Estimates, from a fitted model

Each compound, then its ML-estimated lattice constant a [angstroms]
AuCeZn [#186], 6.35
TbNiAs [#129], 4.130
Li₂AuSn₂ [#141], 4.862
Cs₂AgBiF₆ [#225], 9.62
YMnAl4Ge2 [R-3m], 4.048
OAl₂In [#225], 4.005
Ca2ScRuO6 [Fm-3m], 7.59
TiCdRu₃S₁₂ [#176], 9.20